Calculated results with some random noise added

We ran approximate HSE06 on Mg on the Hf sublattice in the first coordination shell of Y substituting for Hf in ferroelectric orthorhombic HfO2 and found that its 0/-1 charge-state transition energy above the VBM is 0.91 eV.